Machine-learning estimates, not calculations

Compound & Space group & System & Method & Result \\
\hline
zinc-blende InP & F-43m & nearest-neighbor pair of substitutional Sn on the In sublattice and Ga substituting for In & estimated HSE06 & binding energy (positive if they attract) (Ga_In(0) + Sn_In(+1) → Ga_In–Sn_In(+1)) 0 eV \\
baddeleyite-type HfO2 & - & C-on-Hf substitution with Mo substituting for Hf as its nearest neighbour & ML-estimated HSE06 & defect-pair binding energy for C_Hf(0) + Mo_Hf(+2) → C_Hf–Mo_Hf(+2) 0.97 eV \\